Estimates, from a fitted model

For each compound: ML-estimated band-gap energy [eV]; ML-estimated melting point [K]; ML-estimated shear modulus [GPa]
RbPrCdTe$_{3}$ (Cmcm): 1.8 1264 11.9
La$_{0.01}$Sc$_{0.99}$N: 1.2 3211 164
SrSiAs$_{2}$: 1.4 1465 24.3
Cs$_{2}$SbO$_{3}$: 3.4 1088 13.2
Zn$_{0.87}$Hg$_{0.13}$Se: 1.8 1508 26.1
SnS$_{1.68}$Se$_{0.32}$: 1.9 986 21.3
CuGa0.95In0.05Te2: 1.3 1090 24.9
BiOCl0.4Br0.6: 2.8 910 25.9
Fe(GeN)2: 1.0 1229 80
Co$_{0.03}$Fe$_{1.939}$P$_{0.0187}$O$_{3}$: 2.2 1718 74
Ge$_{0.95}$Te$_{0.05}$: 0.60 903 37.9
Rb$_{2}$FeO$_{2}$: 2.2 1124 13.8
Zn0.02Cd0.98Se (P63mc): 1.8 1474 15.7
Al$_{0.9}$Ga$_{0.1}$As$_{0.45}$Sb$_{0.55}$: 1.5 1342 35.4
YAgHgSe$_{3}$: 1.6 1176 18.8
YNa$_{0.9}$Li$_{0.1}$Se$_{2}$: 3.1 1639 25.6
Nd$_{0.9}$Pr$_{0.1}$GaO$_{3}$: 4.7 1923 86
Ba$_{2}$YGa$_{0.95}$In$_{0.05}$S$_{5}$: 3.1 1611 26.6
CuB₀.₉₇V₀.₀₃S₂: 3.2 1410 60
YSn$_{0.02}$PdBi$_{0.98}$: 0.09 1629 40.0
FeAl$_{0.65}$Ga$_{2.35}$: 0.33 1052 70
KAgSe$_{3}$I: 1.8 707 8.0
Bi$_{2}$Te$_{2.75}$Se$_{0.25}$: 0.20 855 18.9
Li$_{2}$TlSnSbS$_{5}$: 1.9 891 15.9
GeZn2: 0.71 789 36.2
EuGdW2O9: 3.7 1696 53
Fe(BrO3)3: 2.5 577 17.7
CsGaSi₂O₆: 6.4 1497 32.2
Ru$_{0.6}$Fe$_{0.4}$P$_{4}$: 0.34 1451 112
NaGa(GeS$_{3}$)$_{2}$: 3.2 975 15.7
KV$_{1.98}$Co$_{0.02}$I$_{3}$O$_{13}$: 2.1 768 20.2
SeIn$_{5}$S$_{8}$: 2.0 1193 22.7